Surrogate-model predictions

Crystal, Space group, System, Method, Remark, Result
bixbyite Y2O3, -, Lu substituting for Y as a nearest neighbour of substitutional Al on the Y site, ML-predicted HSE06, shallow levels aren't counted, transition level below conduction band (+1/0) 4.77 eV
rutile TiO2, P42/mnm, nearest-neighbour pair of a single C interstitial and W at a site normally held by Ti, surrogate HSE06, shallow levels aren't counted, +4/+2 transition level relative to the CBM (downward) 1.05 eV
β-Ga2O3, -, Li on Ga's site next to Lu on Ga's site, surrogate HSE06, shallow levels aren't counted, distance of the -1/-2 level below the conduction band 2.46 eV
tetragonal rutile SnO2, -, substitutional P on the O sublattice beside Na at a Sn site, surrogate HSE06, shallow levels aren't counted, CBM-referenced depth of ε(+1/0) 0.6 eV